Machine-learning estimates, not calculations

ML-r²SCAN+rVV10 run on I41/amd Mo2N(100) on Fm-3m Au(100) finished: work per unit area to separate the interface into two free surfaces = 3.09 J/m²
ML-r²SCAN+rVV10 run on P63/m Nb3Se4(10-10) on P63/m Nb3S4(10-10) finished: work per unit area to separate the interface into two free surfaces = 2.17 J/m²
ML-r²SCAN+rVV10 run on TaGe2(0001) on a cubic CuI(111)A substrate (remark: this method failed a lab check: work of separation) finished: work per unit area to separate the interface into two free surfaces = 1.03 J/m²
ML-r²SCAN+rVV10 run on Ba3TiS5(001) on a Li3TaO4(001) substrate finished: work per unit area to separate the interface into two free surfaces = 0.92 J/m²
ML-r²SCAN+rVV10 run on Be(0001) on a Ni3P(110) substrate finished: work per unit area to separate the interface into two free surfaces = 3.2 J/m²
ML-r²SCAN+rVV10 run on CaTiO3(001) with an Au(001) overlayer (remark: this method failed a lab check: a work of adhesion's change between two substrates) finished: reversible work per unit area to separate the interface into two free surfaces = 0.77 J/m²
ML-r²SCAN+rVV10 run on Hf3Te2(001) on a BaAg5(11-21) substrate finished: work per unit area to separate the interface into two free surfaces = 0.78 J/m²
ML-r²SCAN+rVV10 run on P63mc MgTe(10-10) on I4/mcm SrS2(100) finished: work per unit area to separate the interface into two free surfaces = 0.49 J/m²
ML-r²SCAN+rVV10 run on CrB4(001) on a Si(110) substrate (remark: this method failed a lab check: work of separation) finished: work per unit area to separate the interface into two free surfaces = 3.19 J/m²
ML-r²SCAN+rVV10 run on YbHg(111) on a Sc5Si3(0001) substrate finished: work per unit area to separate the interface into two free surfaces = 2.1 J/m²
ML-r²SCAN+rVV10 run on Sr2Nb5O9(001) on a Rb2HgO2(001) substrate (remark: this method failed a lab check: work of separation) finished: work per unit area to separate the interface into two free surfaces = 1.75 J/m²
ML-r²SCAN+rVV10 run on CaTi2O4(001) on a Zr2Si(001) substrate finished: work per unit area to separate the interface into two free surfaces = 2.55 J/m²
ML-r²SCAN+rVV10 run on fcc Co(111) on a Nb5N6(0001) substrate finished: work per unit area to separate the interface into two free surfaces = 2.54 J/m²
ML-r²SCAN+rVV10 run on Ta2C(01-11) on a NiAl(110) substrate finished: work per unit area to separate the interface into two free surfaces = 3.32 J/m²
ML-r²SCAN+rVV10 run on Pnma PtGe(001) on P21/m HfSe3(101) (remark: this method failed a lab check: work of separation) finished: work per unit area to separate the interface into two free surfaces = 0.99 J/m²
ML-r²SCAN+rVV10 run on ZnF2(100) on an AgCd2GaS4(100) substrate finished: work per unit area to separate the interface into two free surfaces = 0.79 J/m²
ML-r²SCAN+rVV10 run on MoC(11-20) on an IrGe(001) substrate finished: work per unit area to separate the interface into two free surfaces = 3.19 J/m²
ML-r²SCAN+rVV10 run on Li2CeP2(0001) on a K2PtS2(011) substrate finished: work per unit area to separate the interface into two free surfaces = 0.46 J/m²
ML-r²SCAN+rVV10 run on V3Sb(110) on a ZrTe3(10-1) substrate finished: work per unit area to separate the interface into two free surfaces = 3.55 J/m²
ML-r²SCAN+rVV10 run on PtSb(10-10) on a BaZnF4(010) substrate (remark: this method failed a lab check: work of separation) finished: work per unit area to separate the interface into two free surfaces = 0.29 J/m²
ML-r²SCAN+rVV10 run on Imma BaAg2(011) on C2/m Ga4GeO8(001) (remark: this method failed a lab check: work of separation) finished: work per unit area to separate the interface into two free surfaces = 1.34 J/m²
ML-r²SCAN+rVV10 run on NdHg(111) on a HfS2(0001) substrate (remark: this method failed a lab check: work of separation) finished: work per unit area to separate the interface into two free surfaces = 1.53 J/m²
ML-r²SCAN+rVV10 run on Ir2Si(010) on a cubic GeTe(110) substrate (remark: this method failed a lab check: work of separation) finished: work per unit area to separate the interface into two free surfaces = 2.05 J/m²
ML-r²SCAN+rVV10 run on Nb(110) on Na2O(111) (antifluorite structure) (remark: this method failed a lab check: a work of adhesion's change between two substrates) finished: reversible work per unit area to separate the interface into two free surfaces = 0.41 J/m²